Estimates for ideal, clean interfaces

formula; functional; remark; result
Au(111)/α-MoB-type WB(110); ML-r2SCAN+rVV10; this method has passed no lab check, and failed one on pairs that react; interface separation energy 2.45 J m-2
ZnSiN₂(100)/ZnCl₂(110) stack; ML-r2SCAN+rVV10; -; work of separation per unit area 1.15 J m-2
PaAs(100)/cubic CsPbBr₃(100) stack; ML-r2SCAN+rVV10; this method failed a lab check: work of separation; work of separation per unit area 1.1 J m-2
Al(110)/LaLuO₃(100) stack; ML-r2SCAN+rVV10; this method failed a lab check: work of separation; work of separation per unit area 1.67 J m-2
YNi₂(110)/Nb₃Se₄(101̄0) stack; ML-r2SCAN+rVV10; -; work of separation per unit area 2.22 J m-2
R3m GeTe(11-20) on P-3m1 SrZn2As2(10-11); ML-r2SCAN+rVV10; -; work of separation per unit area 0.49 J m-2
LiBr(100)/CaZrO₃(100) stack; ML-r2SCAN+rVV10; -; work of separation per unit area 0.63 J m-2
RuB₂(100)/YMg(111) stack; ML-r2SCAN+rVV10; -; work of separation per unit area 3.35 J m-2
TbAs(100)/PtGeSe(010) stack; ML-r2SCAN+rVV10; this method failed a lab check: work of separation; work of separation per unit area 1.06 J m-2
Au(100)/Ti₃Al(0001) stack; ML-r2SCAN+rVV10; -; work of separation per unit area 3.96 J m-2
AlB2-type YSi₂(112̄0)/RbHoS₂(0001) stack; ML-r2SCAN+rVV10; this method failed a lab check: work of separation; work of separation per unit area 0.32 J m-2
bcc W(100)/TaN(112̄0) [P6̄2m] stack; ML-r2SCAN+rVV10; -; work of separation per unit area 4.28 J m-2
Os(0001)/ErMg(100) stack; ML-r2SCAN+rVV10; -; work of separation per unit area 3.84 J m-2
Cmcm CaAg(111) on P-3m1 SiTe2(01-11); ML-r2SCAN+rVV10; -; work of separation per unit area 1.48 J m-2
CaO(100)/AgSbF₆(100) stack; ML-r2SCAN+rVV10; -; work of separation per unit area 1.04 J m-2
TmAu(111)/LaSeF(0001) stack; ML-r2SCAN+rVV10; this method failed a lab check: work of separation; work of separation per unit area 1.73 J m-2
Pt(100)/WSi₂(001) stack; ML-r2SCAN+rVV10; -; work of separation per unit area 5.34 J m-2
NbP(001)/YCo₅(0001) stack; ML-r2SCAN+rVV10; -; work of separation per unit area 4.19 J m-2
Mo(110)/Sr₂Si(001) stack; ML-r2SCAN+rVV10; this method failed a lab check: work of separation; work of separation per unit area 2.14 J m-2
SiO₂(101) [I4̄2d]/AlTaO₄(010) stack; ML-r2SCAN+rVV10; -; work of separation per unit area 2.56 J m-2
P63/mmc Nb2GaC(0001) on P-3m1 La2O2Se(0001); ML-r2SCAN+rVV10; this method failed a lab check: work of separation; work of separation per unit area 1.81 J m-2
Pnma GdAlO3(100) on Cmc21 K2Se3(100); ML-r2SCAN+rVV10; -; work of separation per unit area 0.75 J m-2
RhSi(100)/Cu(100) stack; ML-r2SCAN+rVV10; -; work of separation per unit area 2.92 J m-2
TiC(100)/Sn(110) stack; ML-r2SCAN+rVV10; -; work of separation per unit area 1.47 J m-2